Estimates, from a fitted model

Columns: ML-estimated band gap energy [electron volts]; ML-estimated Young's modulus [GPa]
ZnSc2S3.62Se0.38 (Fd-3m), 2.0 90
TbIO, 4.5 58
Mg0.21Cd0.79Se, 2.2 42
Al0.95B0.05N, 6.0 330
Sn3As3Ir, 0.36 120
TlAl2LiSe4, 2.6 38
VCuSe3 (Pnma), 0.40 52
Tb0.12B11.88O, 2.0 390
KBr(ClO3)4, 4.7 20
TaKHAs3O10, 4.2 62
Sr6Sn5Tl4O18, 3.2 120
Yb0.06Ti0.94O2, 3.3 220
Cs2SeBr4I2, 1.8 17
Bi3NaCl2O4, 3.1 58
Eu2V2O7, 1.3 230
AuEu3KI10, 1.9 20
Al6Ag6Ge3PdSe20, 2.0 44
Cs0.97Rb0.03Lu7Se11, 1.7 61
FeCaTeO, 1.6 72
Pb2Fe4Cl2O9, 1.9 80
Na2Fe(CO3)2, 3.3 74
La0.25In0.75CrS3, 1.0 90
IrCaBa3O6, 0.9 120
Li6Ba4TeS6, 3.2 65
NaFeSe2, 0.8 28
Ca0.95Ni0.05F2 (Pnma), 7.8 100
Cu6SnN2S, 1.0 100
K0.2Cs0.8InTe2, 1.9 22
LiCu3Ti0.25Ge0.75S4 (P-43m), 2.1 69
CdNa2S2, 2.9 45
Al0.99Eu0.01Sb0.99Te0.01, 1.6 71
Zr0.4Sn1.6Te3, 0.33 43